ML-HSE06+SOC predicts that the junction between Zn0.125Cd0.875S0.6875Se0.25Te0.0625 and InP (substrate: InP(110)) (remark: this method failed a lab check) has a valence band lineup (Zn0.125Cd0.875S0.6875Se0.25Te0.0625 measured from InP) of -0.52 eV.